Estimated by a model fitted to DFT

Cu3Au-type PaIr₃(110) on cubic ScPt₃(111) | surrogate r²SCAN+rVV10 | interfacial work of separation 4.3 J/m2